Estimates, from a fitted model

Table. ML-estimated formation enthalpy per atom [eV/atom].
NaCl2 is -1.40
Ce5In3 is -0.51
orthorhombic LaSeI (space group Pmmn) is -2.05
Nb0.2W1.8C is -0.12
cesium hexabromohafnate (Cs2HfBr6) is -1.98
Ca2Hf2Mg3Ti3O15 is -3.43
AgSiFe2 is -0.04
Sc4C3 is -0.73